Neural-network predictions for materials that may not exist (not first-principles results).

interface between a-Zn$_{0.6}$Dy$_{0.4}$O$_{0.87}$N$_{0.22}$ and InP by ML-r2SCAN with hybrid band edges (remark: a learned potential made the glass; this method failed a lab check; 4f levels left out) => electron barrier 1.0 eV